Provenance: each value below was estimated by a machine-learned model emulating the named method, and none was calculated or measured. Some random noise has been added.

This section concerns a layer of TiAl(101) on a substrate of Ti-terminated Mn5Si3-structured Ti5Si3(0001) with 9.4 atoms of fluorine per square nanometre sandwiched between them (remark: not checked against measurements), whose film-substrate work of separation (including relaxation, with the impurity remaining on the surface where it is more stable) in ML-estimated DFT-r2SCAN is 1.1 J/m².
Applied to the Rh(111)-on-Si3N4(0001) (α-silicon nitride type) interface carrying magnesium impurities at 7.7e14 cm⁻² (remark: this method failed its lab check), ML-estimated r²SCAN+rVV10 gives the separation energy per unit area (after relaxation, impurity kept on the side that minimizes the energy) as 2.3 J/m².
ML-estimated DFT-r2SCAN | Co2Si-structured Ni2Si(210) covered first with nitrogen at 12.1 atoms per nm² and then with Os(0001) (remark: not checked against measurements) | relaxed work of separation | 1.9 J/m²
Within the ML-estimated r²SCAN+rVV10 approximation, the impurity-modified work of separation for Ir(111) on O-terminated delafossite-structured PtCoO2(0001) with hydrogen at an areal density of 4.2 nm^-2 between them (remark: this method has passed no lab check, and failed one on pairs that react) takes the value 1.9 J/m².
For the impurity-modified work of separation of spinel-structured ZnGa2O4(001) covered first with manganese at an areal density of 11.6 nm^-2 and then with Ir(111) (remark: this method failed a lab check: a work of adhesion's change between two substrates), ML-estimated r²SCAN+rVV10 yields 2.9 J/m².
Our ML-estimated r²SCAN+rVV10 estimate of the relaxed separation work (lower of the values for leaving the impurity on the film or on the substrate) for a film of TiAl(101) on HfO2(111) (baddeleyite type) with oxygen at 6.2 atoms per nm² at the interface (remark: this method failed a lab check: a work of adhesion's change between two substrates) is about 1.6 J/m².
Note on In(101) on Al-terminated γ-LiAlO2-structured LiAlO2(101) with an amount of phosphorus equivalent to 0.33 ML trapped beneath the film (remark: not checked against measurements): relaxed work of separation (cost per unit area of detaching the film, with the impurity on the more favourable face) with ML-estimated DFT-r2SCAN is 0.9 J/m².
Entry for the Rh(111)/Ta-terminated TaN(0001) (tungsten carbide type) interface after the addition of 9.6 atoms/nm² of nitrogen (remark: not checked against measurements): ML-estimated DFT-r2SCAN work of adhesion (energy per area to part the interface into relaxed surfaces, leaving the impurity where the energy is lower) = 2.3 J/m².
What does ML-estimated r²SCAN+rVV10 give for the work of separation of CoAl(110)/Co-terminated FeSi-structured CoSi(111) with 6.0 atoms of fluorine per square nanometre between film and substrate (remark: this method has passed no lab check, and failed one on pairs that react)? about 1.00 J/m².
For the Pb(111)/Al-terminated 211 MAX-structured Ti2AlC(0001) interface with 11.0 atoms of carbon per square nanometre (remark: not checked against measurements), the work of separation at the ML-estimated DFT-r2SCAN level of theory is 0.38 J/m².
In ML-estimated DFT-r2SCAN, the relaxed work of separation (impurity left on the energetically preferred surface) associated with CoAl(110) on rhombohedral MoB2-structured MoB2(10-14) with hydrogen at an areal density of 5.7 nm^-2 where the two meet (remark: not checked against measurements) is about 2.2 J/m².
